Estimated by a model fitted to DFT

Calculations on a RuB2(100)/fcc Co(100) stack with surrogate r2SCAN+rVV10 yield a work of separation per unit area of 4.02 J/m^2.
Calculations on a Sr(10-10)/TiAl3(001) stack with surrogate r2SCAN+rVV10 yield a work of separation per unit area of 1.69 J/m^2.
Calculations on a BaMoO4(112)/MgTe(11-20) stack with surrogate r2SCAN+rVV10 yield a work of separation per unit area of 0.72 J/m^2.
With surrogate r2SCAN+rVV10, we obtain for a LiGa(111)/V2AlC(0001) stack a work of separation per unit area of 2.85 J/m^2.
With surrogate r2SCAN+rVV10, we obtain for F-43m GaN(100) on Fm-3m LaP(100) a work of separation per unit area of 3.27 J/m^2.
Calculations on I4/m Nb5Se4(110) on P-3m1 Li2CeP2(0001) with surrogate r2SCAN+rVV10 (remark: this method failed a lab check: work of separation) yield a work of separation per unit area of 0.58 J/m^2.
With surrogate r2SCAN+rVV10, we obtain for a Co2AlSi2(01-11)/ZnSe(110) stack (remark: this method failed a lab check: work of separation) a work of separation per unit area of 1.29 J/m^2.
With surrogate r2SCAN+rVV10, we obtain for Pd(001)/NiSi2(110) (fluorite type) (remark: this method has passed no lab check, and failed one on pairs that react) an interface separation energy of 4.12 J/m^2.